Output of a DFT surrogate for possibly hypothetical materials.

Formula, Symmetry, System, Theory, Remark, Result
spodiosite-type CrCa2O4Cl, -, "(100) surface, from the bulk band edges", ML-r2SCAN+U, -, ionization energy 5.04 eV
Li4SnGeIr2O12, "P-1, triclinic", (011) surface, ML-r2SCAN, -, ionization energy 6.13 eV
SnBa3P3, "P2_1/c, monoclinic", "point defect H_i, Δμ at the growth limit of lowest defect ΔH_f", ML-r2SCAN+rVV10 with HSE06 band edges, further charges may be stable, formation energy with the Fermi level at midgap 0.98 eV
"R-3m PdCoO2(01-12) on F-43m SiGe(110), fit 2", -, -, ML-r2SCAN+rVV10 with HSE06 band edges, this method failed a lab check, n-type barrier height 0.67 eV
InGaAs (In content 87.5%)/In0.25Al0.75As0.5Sb0.5 on a (001) In0.25Al0.75Sb substrate, -, -, ML-HSE06+SOC, this method failed a lab check, valence band step from In0.25Al0.75As0.5Sb0.5 to In0.875Ga0.125As 0.01 eV
Ca2Th2N3, R-3m, (10-17) surface, ML-r2SCAN, -, electron work function 2.48 eV
cubic Si (111) covered by L12 VIr3 (111), -, -, ML-r2SCAN+rVV10, this method failed a lab check, ideal work of separation 4.22 J m⁻²
VO5As, "Pna2_1, orthorhombic", "point defect C_O, Δμ at the growth limit of lowest defect ΔH_f", ML-r2SCAN with HSE06 band edges, further charges may be stable, formation energy with the Fermi level at midgap 3.97 eV